Machine-learning estimates, not calculations

According to estimated r2SCAN, $\mathrm{Ti_{i}}$ diffusion in Se1 Zn1 (q=+1) has a migration barrier of 1.31 eV.